Crystal & Symmetry & Theory & Result \\
\hline
HgAuK & Pnma & ML-r²SCAN & ε″ (interband, 1 eV) 17 \\
CuZn$_6$BeO$_8$ & P3 & ML-r²SCAN & magnitude of the hydrostatic piezoelectric coefficient d$_h$ 0.7 pC/N \\